Estimated by a model fitted to DFT

Task: estimate the estimated r2SCAN result for interstitially diffusing As with charge +2 in GaP (zinc-blende).
Answer: hopping barrier for long-range diffusion 1 eV

Task: estimate the surrogate HSE06 result for Si(i)(-2) in Al2O3 (space group C2/m) (θ-phase).
Answer: hopping barrier for long-range diffusion 0.97 eV

Task: estimate the surrogate r2SCAN result for La substituting B and migrating via a B vacancy in charge state -3 in zinc-blende BAs.
Answer: activation energy for migration 3.8 eV

Q: What does ML-predicted r2SCAN give for As on the O site paired with a O vacancy with charge -1 in β-Ga2O3?
A: The migration barrier is 3.58 eV.